Predictions of a model fitted to DFT for real and hypothetical materials (not first-principles results)

ML-r2SCAN meta-GGA run on Au9InSn2 (space group P-1) finished: Debye temperature = 126 K
ML-r2SCAN meta-GGA run on TaMnNiPt (space group Pmmm) finished: Debye temperature = 384 K
ML-r2SCAN meta-GGA run on La4LuBiV6O24 (space group I-4m2) finished: Debye temperature = 373 K
ML-r2SCAN meta-GGA run on Sr2Ca2Si3Ge3Au12 (space group C2/m) finished: Debye temperature = 185 K
ML-r²SCAN+U run on ZnTe4O10 (space group Amm2) finished: Debye temperature = 342 K
ML-r2SCAN meta-GGA run on La3Y4Ag (space group P4/mmm) finished: Debye temperature = 216 K
ML-r2SCAN meta-GGA run on In2CO5 (space group Cmcm) finished: Debye temperature = 436 K
ML-r2SCAN meta-GGA run on Sn2RhSi3 (space group Fmmm) finished: Debye temperature = 316 K
ML-r2SCAN meta-GGA run on SnIr2Hg3 (space group P4/mmm) finished: Debye temperature = 158 K
ML-r2SCAN meta-GGA run on Ba10NiPtAu14 (space group P3m1) finished: Debye temperature = 141 K
ML-r2SCAN meta-GGA run on Li3Nd3W2O12 (space group Ia-3d) finished: Debye temperature = 471 K
ML-r2SCAN meta-GGA run on La4Ge3 (space group I-43d) finished: Debye temperature = 239 K
ML-r²SCAN+rVV10 run on Y8Sn3PTe4 (space group C2/m) finished: Debye temperature = 283 K
ML-r²SCAN+rVV10 run on Si2S5 (space group P-1) finished: Debye temperature = 234 K
ML-r2SCAN meta-GGA run on Mg4Al42Co7Sn21Pt (space group P4/nmm) finished: Debye temperature = 355 K
ML-r²SCAN+rVV10 run on ZrVSe4 (space group C2/m) finished: Debye temperature = 224 K
ML-r2SCAN meta-GGA run on Ni2Ir5Pd2Se2S8 (space group F-43m) finished: Debye temperature = 282 K
ML-r2SCAN meta-GGA run on Th6Sn2Te (space group P-62m) finished: Debye temperature = 191 K
ML-r2SCAN meta-GGA run on Sr3Y3Mn5W5C12N12 (space group Ia-3d) finished: Debye temperature = 444 K
ML-r²SCAN+rVV10 run on Y2Se5O13 (space group P-1) finished: Debye temperature = 326 K
ML-r2SCAN meta-GGA run on Sc2FeNi5Ge5Au (space group P4/mmm) finished: Debye temperature = 325 K
ML-r2SCAN meta-GGA run on La20Mg6Mn9 (space group P-3) finished: Debye temperature = 186 K
ML-r2SCAN meta-GGA run on Sc2HfPd (space group P4/mmm) finished: Debye temperature = 283 K
ML-r2SCAN meta-GGA run on TaRhRuAu (space group Pmmm) finished: Debye temperature = 380 K